1. KAlF4 (001) (P4/mbm)/AlInAs2 (100) (P-4m2) [zincblende (110)] interface: ML-r2SCAN+rVV10 with HSE06 band edges VBO (KAlF4 relative to AlInAs2) -2.95 eV
2. Im-3m Nb(110) on P3121 BeF2(10-10): ML-r2SCAN+rVV10 with HSE06 band edges (remark: this method failed a lab check) Schottky barrier height for electrons 3.57 eV
3. Ag5 Y6 Zn1 [No. 65]: ML-DFT-r2SCAN ωp 3.92 eV
4. BiNi2AlO6 [Pbcm]: ML-r2SCAN+U estimated bandgap 0.42 eV
5. a-Si-Al-Sc-La-O-N (cation ratio Si:Al:Sc:La = 44:30:18:8, N/(N+O) = 0.11): an ML model of a learned potential ρ_mass 3.18 g cm⁻³
6. ordered Mg0.2Cd0.8Te0.2S0.8 [No. 82], (001) face: an ML model of the study of adsorption in HSE06 (starting from r2SCAN's structures) energy of adsorption of H2O from the Heyd–Scuseria–Ernzerhof (HSE06) functional -0.61 eV
7. N3 Pt2 Zr5 [No. 166], (Pt_Zr + Zr_Pt) defect complex, charge: 0: ML-DFT-r2SCAN formation energy of a close antisite pair 3.62 eV
8. Fe7 N22 Ti15 Zr3 [No. 164]: ML-DFT-r2SCAN shear modulus G 154 GPa
9. ordered Ba0.5Sr0.5H2O2 [No. 58]: ML-DFT-HSE06 estimated bandgap 6.00 eV
10. Mo [No. 229], isolated In impurity: ML-DFT-r2SCAN solution energy relative to the elemental solute 0.84 eV
11. Cu1 La2 O6 Pd1 [No. 148]: ML-DFT-HSE06 estimated bandgap 1.76 eV
12. F11 Na1 Re1 Te2 [No. 12]: ML-r2SCAN+U hole effective mass mh* 24.5 m_e